Estimates, from a fitted model

For each compound: ML-estimated volume per atom [Å³]; ML-estimated melting point [K]
Ca2Te4CoO10Cl2 = 16.75 1044
BeCd2As2 = 20.8 1157
ErGaO3 = 11.82 2126
LiO6Sr3V = 13.72 1748
EuGa8Cu4 = 15.78 1002
RbYSe2 = 30.2 1703
LiSn2Pt = 18.66 1125
LiV(SiPt3)2 (C2/c) = 14.52 1489
Eu0.1Bi1.9Se3 = 28.4 1031
AlBi2BrO4 = 15.77 1300
H3SN1.6O0.4F = 10.80 293
MgCdH4Br4O10 = 14.06 587
KIn(ClTe3)4 = 33.2 681
Al0.99Cu0.01Ni = 11.94 1894
CuC32O8F16 = 12.51 522
Cu3O18S6Tl2 = 13.80 748
AlAs3N3Br3H6 = 17.63 515
Sb2HfO2F14 = 15.47 518
Ba6Co5O15 = 14.22 1606
Ca5Zn5O13 = 12.43 1579
Li2Fe17 = 12.00 1457
Ca2SnSe3F2 = 21.5 1194
H4RhC5BrN2O2 = 13.52 550
yttrium oxytelluride = 19.02 2256
Na0.99Li0.01BiO2 = 15.68 1088
LaNb2AgS7 = 21.1 1355
SmBWO6 = 11.93 1687
Sr4Sb2O = 30.1 1687
cubic LiMgAg2 (Fm-3m, #225) = 16.88 951
CuAsO3F = 12.93 862
Ce5Ni3 = 24.2 840
NiMoO3F2 = 12.72 1227